Estimated by a model fitted to DFT

Formula; System; Theory; Remark; Thermodynamic charge transition level (-2/-4) from the valence band [eV]
monoclinic HfO2; nearest-neighbor pair of sodium at a hafnium site and a N_O substitution; estimated HSE06; shallow levels aren't counted; 2.9